Compound; Theory; Remark; Work of separation [J/m²]
BaAg₅(101̄0) with a potassium bromide (110) overlayer; ML-r²SCAN+rVV10; this method failed a lab check; 0.6
tungsten disulfide (0001) with a ScNiSb(110) overlayer; ML-r²SCAN+rVV10; this method failed a lab check; 0.6
SmSF(001) with a cobalt disilicide (110) overlayer; ML-r²SCAN+rVV10; this method failed a lab check; 1.0
lutetium nitride (100) with a Cu₂SiS₃(010) overlayer; ML-r²SCAN+rVV10; this method failed a lab check; 1.0
Pm-3n Nb3Ge(100) on P63/mmc InSe(0001); ML-r²SCAN+rVV10; this method failed a lab check; 1.8
CaCd₂Sb₂(101̄1) with a gold(110) overlayer; ML-r²SCAN+rVV10; this method failed a lab check; 1.4
copper(100) with a lead fluoride (110) overlayer, coincidence cell 4; ML-r²SCAN+rVV10; this method failed a lab check; 0.8
barium metatantalate (021) (C222₁) with an InGaP₂(001) [zincblende (100)] overlayer; ML-r²SCAN+rVV10; this method failed a lab check; 0.7
titanium nitride (100) with a strontium fluoride (110) overlayer; ML-r²SCAN+rVV10; this method failed a lab check; 0.7
Si₃Ge(112) [diamond structure (110)] with a HgIn(011̄2) overlayer; ML-r²SCAN+rVV10; this method failed a lab check; 1.5
Pnma NiSi(001) on F-43m GaAs(110); ML-r²SCAN+rVV10; this method failed a lab check; 1.5
lanthanum phosphide (100) with a Gd₂BiO₂(001) overlayer; ML-r²SCAN+rVV10; this method failed a lab check; 1.7
copper(111) with a molybdenum disilicide (001) overlayer, coincidence cell 2; ML-r²SCAN+rVV10; this method failed a lab check; 3.2
hexagonal cobalt(101̄0) with a tantalum triselenide (101̄) overlayer; ML-r²SCAN+rVV10; this method failed a lab check; 1.4
Ni₂In₃(101̄0) with a ZrRh₃(100) overlayer, coincidence cell 4; ML-r²SCAN+rVV10; this method failed a lab check; 3.6
hexagonal boron nitride (0001) with a rubidium chloride (110) overlayer; ML-r²SCAN+rVV10; this method failed a lab check; 0.2
Sb₂Te₂Se(0001) with a MgB₉N(0001) overlayer; ML-r²SCAN+rVV10; this method failed a lab check; 0.6
yttrium scandate (110) with a titanium trisulfide (001) overlayer; ML-r²SCAN+rVV10; this method failed a lab check; 0.4
TiAlN₂(001) [rock salt (100)] with a nickel monoaluminide (110) overlayer; ML-r²SCAN+rVV10; this method failed a lab check; 2.3
Ru₅Si₃(100) with an aluminum(110) overlayer, coincidence cell 3; ML-r²SCAN+rVV10; this method failed a lab check; 4.5
lead selenide (110) with a magnesium silicide (110) overlayer; ML-r²SCAN+rVV10; this method failed a lab check; 1.3
silver copper sulfide (010) with a silica(100) (P4₁2₁2) overlayer; ML-r²SCAN+rVV10; this method failed a lab check; 1.7
neodymium aluminate (112̄0) with a zinc telluride (110) overlayer; ML-r²SCAN+rVV10; this method failed a lab check; 0.6
zinc telluride (110) with a titanium aluminide (101) overlayer; ML-r²SCAN+rVV10; this method failed a lab check; 1.3
titanium monosilicide (210) with a ThRh₃(100) overlayer; ML-r²SCAN+rVV10; this method failed a lab check; 4.9
SrZn₂P₂(101̄1) with a cubic boron nitride (100) overlayer; ML-r²SCAN+rVV10; this method failed a lab check; 1.1
indium nitride (101̄0) with a triclinic HZO(001) [baddeleyite (001)] overlayer; ML-r²SCAN+rVV10; this method failed a lab check; 1.6
SrN₆(001) with a calcium selenide (100) overlayer; ML-r²SCAN+rVV10; this method failed a lab check; 0.5
SrGeTeO₆(0001) with a titanium monoboride (210) overlayer; ML-r²SCAN+rVV10; this method failed a lab check; 1.4
PZT 50/50 (110) [perovskite (100)] with a SrNb₄O₆(001) overlayer; ML-r²SCAN+rVV10; this method failed a lab check; 2.5
FeAl₆(100) with a β-MoTe₂(001) overlayer; ML-r²SCAN+rVV10; this method failed a lab check; 0.8
magnesium oxide (100) with a copper(100) overlayer; ML-r²SCAN+rVV10; this method failed a lab check; 0.8